Hf4BiSbAs2 [P-6m2] by ML-r2SCAN -> predicted energy gap 0.00 eV